Q: What does ML-r²SCAN with HSE06 band edges give for N_O in laurionite-type barium chloride hydroxide (remark: further charges may be stable)?
A: The (0/-1) level relative to the valence band maximum is 3.55 eV.

Q: What does ML-r²SCAN with HSE06 band edges give for N on O's site in Sr2ScGaO5 (space group Ima2) (remark: further charges may be stable)?
A: The (0/-1) level relative to the valence band maximum is 1.53 eV.

Q: What does ML-HSE give for As_Ra in orthorhombic BaRaAs8P8 (space group #46) (remark: further charges may be stable)?
A: The (0/-1) level relative to the valence band maximum is 0.87 eV.

Q: What does ML-HSE give for H_i in hexagonal Ba3SrNb2O9 (space group #176) (remark: further charges may be stable)?
A: The (0/-1) level relative to the valence band maximum is 3.96 eV.

Task: estimate the ML-r²SCAN with HSE06 band edges result for substitutional vanadium on the Ag site in monoclinic Ag2W5S12 (space group #3) (remark: further charges may be stable).
Answer: (0/-1) level relative to the valence band maximum 1.46 eV

Q: What does ML-HSE give for Ga vacancy in MgGa2Se4 (space group I-4) (remark: further charges may be stable)?
A: The (0/-1) level relative to the valence band maximum is 1.22 eV.

Q: What does ML-HSE give for V_N in monoclinic ordered In0.25Al0.75N (space group #8) (remark: further charges may be stable)?
A: The (0/-1) level relative to the valence band maximum is 3.63 eV.

Q: What does ML-r²SCAN+rVV10 with HSE06 band edges give for Pd_Zr in monoclinic ordered ZrSe0.5S1.5 (space group #12) (remark: further charges may be stable)?
A: The (0/-1) level relative to the valence band maximum is 0.69 eV.

Q: What does ML-r²SCAN with HSE06 band edges give for Al_Ge in trigonal SrGeTeO6 (space group #149) (remark: further charges may be stable)?
A: The (0/-1) level relative to the valence band maximum is 1.91 eV.

Task: estimate the ML-r²SCAN with HSE06 band edges result for Mg_In in monoclinic ordered CuInSe0.5S1.5 (space group #5) (remark: further charges may be stable).
Answer: (0/-1) level relative to the valence band maximum 0.03 eV

Q: What does ML-r²SCAN with HSE06 band edges give for Al_Ti in orthorhombic NaCuTiS3 (space group #62) (remark: further charges may be stable)?
A: The (0/-1) level relative to the valence band maximum is 0.12 eV.

Q: What does ML-r²SCAN with HSE06 band edges give for H_i in monoclinic Mg2HfO4 (space group #12) (remark: further charges may be stable)?
A: The (0/-1) level relative to the valence band maximum is 4.19 eV.

Q: What does ML-HSE give for Te on Sn's site in HfSnS3 (space group Pnma) (remark: further charges may be stable)?
A: The (0/-1) level relative to the valence band maximum is 1.34 eV.

Task: estimate the ML-r²SCAN+rVV10 with HSE06 band edges result for K vacancy in K2CdSnSe2S2 (space group Fmm2) (remark: further charges may be stable).
Answer: (0/-1) level relative to the valence band maximum 0.57 eV

Task: estimate the ML-r²SCAN with HSE06 band edges result for V_Zr in monoclinic ordered Ti0.5Zr0.5O2 (space group #8) (remark: further charges may be stable).
Answer: (0/-1) level relative to the valence band maximum 1.40 eV

Task: estimate the ML-DD-RSH-CAM result for Sr vacancy in Sr5TeSe4 (space group I4/m) (remark: further charges may be stable).
Answer: (0/-1) level relative to the valence band maximum 0.82 eV

Task: estimate the ML-r²SCAN with HSE06 band edges result for F on S's site in PbU2S5 (space group P21/c) (remark: further charges may be stable).
Answer: (0/-1) level relative to the valence band maximum 1.73 eV

Q: What does ML-HSE give for N_Se in cubic RhSbSe (space group #198) (remark: further charges may be stable)?
A: The (0/-1) level relative to the valence band maximum is 0.60 eV.

Task: estimate the ML-r²SCAN with HSE06 band edges result for Be_Te in rhombohedral InAsTe3 (space group #160) (remark: further charges may be stable).
Answer: (0/-1) level relative to the valence band maximum 0.37 eV

Q: What does ML-r²SCAN with HSE06 band edges give for S_Si in tetragonal Ag2CdSiS4 (space group #82) (remark: further charges may be stable)?
A: The (0/-1) level relative to the valence band maximum is 1.41 eV.

Task: estimate the ML-HSE result for N_Te in tetragonal ordered Cd0.5Zn0.5Te (space group #115) (remark: further charges may be stable).
Answer: (0/-1) level relative to the valence band maximum 0.05 eV

Task: estimate the ML-r²SCAN+rVV10 with HSE06 band edges result for N_Bi in trigonal BaMg2Bi2 (space group #164) (remark: further charges may be stable).
Answer: (0/-1) level relative to the valence band maximum 1.05 eV

Q: What does ML-r²SCAN with HSE06 band edges give for Nb on W's site in Sr2WO4(O2) (space group P21/c) (remark: further charges may be stable)?
A: The (0/-1) level relative to the valence band maximum is 1.39 eV.

Task: estimate the ML-r²SCAN with HSE06 band edges result for V_N in triclinic Sc11O15N (space group #1) (remark: further charges may be stable).
Answer: (0/-1) level relative to the valence band maximum 4.26 eV

Task: estimate the ML-HSE result for Be_B in triclinic Ba8Lu10O5(BO3)12 (space group #2) (remark: further charges may be stable).
Answer: (0/-1) level relative to the valence band maximum 0.89 eV

Q: What does ML-DD-RSH-CAM give for Mn_Ni in orthorhombic nickel(II) molybdate (space group #38) (remark: further charges may be stable)?
A: The (0/-1) level relative to the valence band maximum is 4.45 eV.

Q: What does ML-r²SCAN with HSE06 band edges give for Bi on Se's site in La2Ag2O2TeSe (space group P4mm) (remark: further charges may be stable)?
A: The (0/-1) level relative to the valence band maximum is 0.83 eV.

Task: estimate the ML-DD-RSH-CAM result for S_F in orthorhombic platinum(IV) fluoride (space group #43) (remark: further charges may be stable).
Answer: (0/-1) level relative to the valence band maximum 4.52 eV

Q: What does ML-HSE give for C_P in triclinic PtP15 (space group #2) (remark: further charges may be stable)?
A: The (0/-1) level relative to the valence band maximum is 0.45 eV.

Task: estimate the ML-HSE result for Li_Zn in tetragonal ordered Mg0.25Cd0.5Zn0.25Se (space group #82) (remark: further charges may be stable).
Answer: (0/-1) level relative to the valence band maximum 0.20 eV

Q: What does ML-DD-RSH-CAM give for N_S in orthorhombic SbCuPdS3 (space group #19) (remark: further charges may be stable)?
A: The (0/-1) level relative to the valence band maximum is 0.14 eV.

Task: estimate the ML-HSE result for N_O in orthorhombic hafnium(IV) oxide (space group #61) (remark: further charges may be stable).
Answer: (0/-1) level relative to the valence band maximum 2.30 eV